# Machine-learning estimates for real and hypothetical materials (not calculations)

We ran ML-r2SCAN+rVV10 with HSE06 band edges on a tantalum atom occupying an oxygen lattice site in BaO [Pbcm] (defect formation energy minimized over growth conditions) (remark: further charges may be stable) and found that its formation energy with Fermi level in mid gap is 2.8 eV. When the In0.375Ga0.625As0.125Sb0.875/AlSb0.875As0.125 heterojunction, coherently strained to (001)-oriented InAs is calculated with ML-HSE06+SOC (remark: this method failed a lab check), the hole barrier from the first layer into the second is 0.6 eV. We ran an ML model of a dielectric-dependent hybrid+SOC on the SrSnO3/NaSbO3 heterojunction, coherently strained to (001)-oriented KTaO3 (remark: this method failed a lab check) and found that its hole barrier from the first layer into the second is 0.0 eV. When the RbF (100)/BaZrO3 (100) interface is calculated with ML-r2SCAN+rVV10 (remark: this method failed a lab check), the work of separation is 1.6 J/m². We ran ML-r2SCAN+rVV10 with HSE06 band edges on an In (001) contact to single-layer PbI2 (remark: this method failed a lab check) and found that its electron barrier is -0.2 eV. We ran ML-HSE06 on AgVCl6 [P3221] and found that its estimated band gap is 1.1 eV. We ran ML-r2SCAN with HSE06's shift on Mg22In17Ta34S27 glass (remark: a learned potential made the glass; this method failed a lab check) and found that its estimated Tauc gap is 2.2 eV. When the (02-21) face of Sc3Ni8Cu [R3m] is calculated with an ML model of the study of adsorption in HSE06+D4 (starting from r2SCAN+rVV10's structures), the adsorption energy of CO by HSE06+D4 is -2.6 eV. We ran ML-r2SCAN with HSE06's shift on 52ZrO2-48WO3 glass (mol%) (remark: a learned potential made the glass; this method failed a lab check) and found that its estimated Tauc gap is 4.2 eV. When a neutral lithium-site vacancy in Li2NbF6 [P-31m] (lithium chemical potential at its upper limit) is calculated with ML-r²SCAN, the formation energy is 2.6 eV. We ran ML-RPBE on the (11-20) surface of Ba4TeO6 [R-3c] and found that its adsorption energy of N by RPBE is 1.8 eV. When Ba3MgO4 [Cmcm] is calculated with ML-r²SCAN, the estimated band gap is 3.0 eV. We ran ML-r2SCAN+rVV10 on Rb2Te5 [P212121] and found that its formation energy is -0.6 eV/atom. When a neutral molybdenum-site vacancy in BaMo3Se3 [P63/m] (molybdenum chemical potential at its upper limit) is calculated with ML-r²SCAN, the formation energy is 1.5 eV. When Cs3La(BO3)2 [P21/c] is calculated with ML-r²SCAN, the formation energy is -2.6 eV/atom. We ran ML-r2SCAN with HSE06 band edges on a niobium atom occupying a titanium lattice site in Sc4Ti9Si9O42 [P-31m] (remark: further charges may be stable) and found that its transition level above valence band (+1/0) is 3.8 eV. We ran ML-HSE06 on the (010) face of Ti7MnCu21SO32 [P21/c] (from the bulk band edges) and found that its ionization energy is 5.7 eV. When the (111) face of Ag2MgSnSe4 [Pc] is calculated with ML-r²SCAN, the ionization energy is 5.8 eV. When B30H22 [P-1] is calculated with ML-r2SCAN+rVV10, the mean electron effective mass is 5 m_e. When Li14Rh3Be2H11 [I4mm] is calculated with ML-HSE06, the estimated band gap is 0.0 eV. When Na2MgO4 [I41/a] is calculated with ML-r²SCAN, the static dielectric constant is 7. When a TiRe (110)/V2MoO8 (010) Schottky contact is calculated with ML-r2SCAN+rVV10 with HSE06 band edges (remark: this method failed a lab check), the electron barrier is -0.2 eV. When amorphous Ge73Mg27 oxide is calculated with an ML model of a learned potential, the density is 3.4 g/cm³. We ran ML-r2SCAN+U, with HSE06's ε∞ on Ca4CrIrP2O12 [P-1] and found that its static dielectric constant is 12. We ran ML-HSE06 on the (311) surface of Na2CaSi [F-43m] (from the bulk band edges) and found that its ionization energy is 2.7 eV. We ran ML-r²SCAN on Na2Si4O9 [P-6m2] and found that its mean linear thermal expansion at 300 K is 6 ppm/K. We ran ML-r2SCAN with HSE06 band edges on a magnesium atom occupying a sodium lattice site in Na6Ho(BO3)3 [P21/c] (defect formation energy minimized over growth conditions) (remark: further charges may be stable) and found that its formation energy with Fermi level in mid gap is -0.1 eV. We ran ML-r2SCAN+rVV10 on a neutral germanium-site vacancy in Ge4TeS3 [Pmn21] (germanium chemical potential at its upper limit) and found that its formation energy is 0.3 eV. When the Pb0.5Ca0.5TiO3/KNb0.5Ta0.5O3 heterojunction, coherently strained to (001)-oriented PbZrO3 is calculated with an ML model of a dielectric-dependent hybrid+SOC (remark: this method failed a lab check), the hole barrier from the first layer into the second is 0.9 eV. When Hf3CuNi9Pd3 [I4/mmm] is calculated with ML-r²SCAN, the plasma frequency is 3.1 eV. When amorphous Si79Na12Zr9 oxide is calculated with ML-r²SCAN (remark: a learned potential made the glass), the static dielectric constant is 5.2. When a boron interstitial in AlOF [Pnma] is calculated with an ML model of the study of a defect (r2SCAN, against HSE06's band edges) (remark: further charges may be stable), the defect's formation energy in mid-gap, under the growth that favours it is 4.1 eV.